Estimated by a model fitted to DFT

h-BN (P63/mmc), Si on the B site next to a K_i interstitial; surrogate HSE06; binding energy (Fermi level at the valence band's top) -0.66 eV
wurtzite AlN (P63mc), first-neighbour pair formed by Mn substituting for Al and the Zn-on-Al substitution; ML-predicted HSE06; binding energy of the complex formed via Mn_Al(+1) + Zn_Al(0) → Mn_Al–Zn_Al(+1) 0.92 eV
zinc-blende ZnS, single Si atom replacing S as a nearest neighbour of substitutional Ti on the Zn site; ML-estimated HSE06; binding energy (positive if they attract) (Si_S(-2) + Ti_Zn(0) → Si_S–Ti_Zn(-2)) 0.47 eV
silicon, Ti_Si substitutional defect and one Na atom in an interstitial position on neighbouring sites; ML-HSE06; binding energy of the pair in charge state +1 0.18 eV
CuAu-I ordered InGaAs2, Br_As-Mo_In pair, an ordered alloy; surrogate HSE06; neutral binding energy 0.44 eV
diamond-cubic Ge (Fd-3m), V_Ge defect and substitutional Zn on the Ge site side by side; ML-predicted HSE06; binding energy (positive if they attract) (Fermi level at the conduction band's bottom) -0.1 eV
4H-SiC, complex of F on the C sublattice and B at a site normally held by Si at nearest-neighbour separation; ML-estimated HSE06; binding energy for all-neutral constituents 4.21 eV
zinc-blende InP, nearest-neighbor pair of Se substituting for P and As substituting for In; surrogate HSE06; E_B (neutral) 0.59 eV
zinc-blende GaSb (F-43m), Ga on Sb's site next to interstitial vanadium (V, which isn't a vacancy); ML-estimated HSE; association energy (Ga(Sb)^1- + vanadium(i)^1+ ⇌ (Ga(Sb)–vanadium(i))^0, positive = bound) 0.88 eV
cubic diamond (C), Ge on C's site next to interstitial F; ML-HSE06; binding energy for all-neutral constituents 0.41 eV
bixbyite In2O3, Te replacing an O atom beside a P_In substitution; surrogate HSE06; binding energy (positive if they attract) (between neutral defects) 1.37 eV
crystalline InGaZnO4, with Ga and Zn ordered in rows, La on In's site next to interstitial F; ML-estimated HSE06; binding energy (Fermi level at mid-gap) 0.57 eV
cubic Y2O3 (Ia-3), Ca_Y substitution paired with a Li atom occupying an Y site; surrogate HSE06; pair binding energy (Ca_Y(0) + Li_Y(+1) → Ca_Y–Li_Y(+1)) 0.99 eV
monoclinic HfO2, Ag on Hf's site next to Sn on Hf's site; surrogate HSE06; energy released by the reaction Ag_Hf(-1) + Sn_Hf(0) → Ag_Hf–Sn_Hf(-1) 0.24 eV
rutile SnO2 (P42/mnm), interstitial Cu next to interstitial Mn; ML-estimated HSE06; binding energy (positive if they attract) (between neutral defects) 0.73 eV
wurtzite GaN (P63mc), Cl_N-Zr_Ga complex; ML-HSE06; binding energy (positive if they attract) (between neutral defects) 0.24 eV
baddeleyite (ZrO2), nearest-neighbour configuration of Mg at a site normally held by Zr and a single Nb atom replacing Zr; ML-HSE06; complex binding energy for total charge +2 0.03 eV
hafnon, HfSiO4, Sn substituting for Si with Ti substituting for Hf as its nearest neighbour; surrogate HSE06; binding energy (positive if they attract) (Fermi level at the conduction band's bottom) -0.79 eV
hexagonal La2O3 (P-3m1), nearest-neighbor pair of a S_O substitution and a nitrogen atom occupying an oxygen site; ML-predicted HSE06; binding energy (positive if they attract) (Fermi level at the conduction band's bottom) 0.08 eV
zinc-blende GaAs, nearest-neighbour pair of Ga occupying one As site and an extra Na atom between lattice sites; ML-predicted HSE06; charge-neutral pair binding energy 1.45 eV
sphalerite-type CdTe, Li on Cd's site next to Ti on Cd's site; ML-HSE06; binding energy (attraction positive) for Li_Cd(-1) + Ti_Cd(0) → Li_Cd–Ti_Cd(-1) 0.01 eV
cubic Sc2O3, 1NN complex of an extra Cl atom between lattice sites with Sr substituting for Sc; ML-predicted HSE06; fixed-charge binding energy (q = +1) 0.69 eV
litharge-type SnO, first-neighbour pair formed by Mo occupying one Sn site and W on the Sn sublattice; ML-estimated HSE06; charge-conserving binding energy for Mo_Sn(0) + W_Sn(0) → Mo_Sn–W_Sn(0) 0.33 eV
antiferrodistortive SrTiO3, complex of the Zr_Ti substitutional defect and the O monovacancy at nearest-neighbour separation; ML-HSE06; binding energy (positive if they attract) (Zr_Ti(0) + v_O(+2) → Zr_Ti–v_O(+2)) -0.29 eV